compound & space group & case & functional & remark & result \\
\hline
YPt$_{3}$Si$_{2}$ (yttrium platinum silicide) & P6/mmm, No. 191 & - & ML-r2SCAN+rVV10 & - & predicted bandgap 0.00 eV \\
a-Si$_{24}$Sr$_{11.2}$Al$_{2.2}$O$_{62.5}$ & - & - & ML-DFT (r2SCAN) & a learned potential made the glass & predicted band gap including tail states 4.34 eV \\
Ba$_{0.5}$Pb$_{0.5}$Hf$_{0.5}$Ti$_{0.5}$O$_{3}$/Ba$_{0.5}$Sr$_{0.5}$Zr$_{0.75}$Sn$_{0.25}$O$_{3}$ heterostructure, strained to NaTaO$_{3}$ (001) & - & - & an ML model of a dielectric-dependent hybrid with spin–orbit coupling & this method failed a lab check & barrier height for holes going from Ba$_{0.5}$Pb$_{0.5}$Hf$_{0.5}$Ti$_{0.5}$O$_{3}$ to Ba$_{0.5}$Sr$_{0.5}$Zr$_{0.75}$Sn$_{0.25}$O$_{3}$ 1.21 eV \\
InP$_{0.6875}$As$_{0.3125}$/In$_{0.6875}$Ga$_{0.3125}$As$_{0.5}$P$_{0.5}$ heterostructure, strained to InSb (001) & - & - & ML-HSE06 with spin–orbit coupling & this method failed a lab check & barrier height for electrons going from InAs$_{0.3125}$P$_{0.6875}$ to In$_{0.6875}$Ga$_{0.3125}$As$_{0.5}$P$_{0.5}$ -0.11 eV \\
ordered AlSb$_{0.125}$As$_{0.875}$ & F$\bar{4}$3m, No. 216 & antimony interstitial & ML-r2SCAN with HSE06 band edges & further charges may be stable & E(1+/0) - E$_{VBM}$ 0.84 eV \\
a-Hf$_{20.5}$Y$_{6.8}$Al$_{4.3}$La$_{4.3}$O$_{64.1}$ & - & - & ML-r2SCAN+rVV10 & a learned potential made the glass & ΔE$_{form}$ -3.73 eV per atom \\
amorphous tungsten-silicon (58 at.% W and 42 at.% Si) & - & - & ML-DFT (r2SCAN) & a learned potential made the glass; the modulus is about 15% above a fully relaxed glass's & Young's modulus E 224 GPa \\
Sr$_{2}$Fe$_{4}$Ir$_{3}$PdPb$_{6}$ & Cmce, No. 64 & (223) surface plane & ML-DFT (r2SCAN) & - & E$_{vac}$ − E$_{F}$ 3.77 eV \\
amorphous germanium-silicon (28 at.% Ge and 72 at.% Si) & - & - & ML-r2SCAN+D3 & a learned potential made the glass & energy of formation per atom -0.44 eV per atom \\
Ba$_{2}$TaSi$_{3}$ (barium tantalum silicide) & Cmcm, No. 63 & - & ML-r2SCAN+rVV10 & without LO-TO splitting & highest phonon wavenumber at q = 0 (without LO–TO splitting) 408 1/cm \\
Pm-3m Rb3AuO(110) on P-3m1 Ge2As2Te5(0001) & - & - & ML-r2SCAN+rVV10 with HSE06 band edges & - & barrier height for holes going from Rb$_{3}$AuO to Ge$_{2}$As$_{2}$Te$_{5}$ 0.03 eV \\
intermetallic Cu$_{3}$Zn & Pmmn, No. 59 & (010) surface plane & ML-DFT (r2SCAN) & - & surface energy σ 1.51 J/m^2 \\
Mg$_{7}$Al$_{15}$Fe$_{18}$Ag$_{2}$Au$_{2}$ & R$\bar{3}$m, No. 166 & - & ML-DFT (r2SCAN) & - & enthalpy of formation -0.15 eV per atom \\
Ti-ended Ti$_{2}$SnC(0001)/K(110) interface & - & - & ML-r2SCAN+rVV10 & this method failed a lab check & work of separation 1.14 J/m^2 \\
Na$_{3}$NbS$_{4}$ (sodium niobium sulfide) & P321, No. 150 & - & ML-hybrid DFT (HSE06) & - & predicted bandgap 2.80 eV \\
Hf$_{2}$Mg$_{6}$CuAgIr$_{4}$ & P2$_{1}$/c, No. 14 & - & ML-DFT (r2SCAN) & - & bare plasma frequency ω$_{pl}$ 3.86 eV \\
Zr3N4 & C2/m & neutral N vacancy, N-rich & ML-DFT (r2SCAN) & - & defect formation enthalpy ΔH$_{f}$ 2.79 eV \\
SrGa2AlS & Imm2 & - & ML-DFT (r2SCAN) & - & enthalpy of formation -0.86 eV per atom \\
crystalline MoV/Al$_{2}$O$_{3}$ interface, with 4.5 O/nm² at the interface & - & - & ML-DFT (r2SCAN) & a learned potential made the glass; this method failed a lab check & gate electrode EWF 4.30 eV \\
cubic GaN(110)/cubic ZnS(111)A, lattice match 2 & - & - & ML-r2SCAN+rVV10 with HSE06 band edges & - & barrier height for holes going from GaN to ZnS -0.17 eV \\
CaNiBr$_{2}$ (calcium nickel bromide) & P4/mmm, No. 123 & - & ML-DFT (r2SCAN) & - & enthalpy of formation -1.24 eV per atom \\
Cs2MoO2S2 & C2/c & (001) surface & an ML model of the study of adsorption in HSE06 (starting from r2SCAN's structures) & - & adsorption energy E$_{ads}$ of OH calculated with the HSE06 hybrid functional 1.64 eV \\
a-Zn$_{16}$Ga$_{14.7}$In$_{12.5}$O$_{56.8}$ & - & - & ML-DFT (r2SCAN) & a learned potential made the glass & static dielectric constant ε$_{0}$ 13.5 \\
Fd-3m LaNi2(100) on Pnna GeAsSe(001) & - & - & ML-r2SCAN+rVV10 with HSE06 band edges & this method failed a lab check & Φ$_{Bn}$ 1.17 eV \\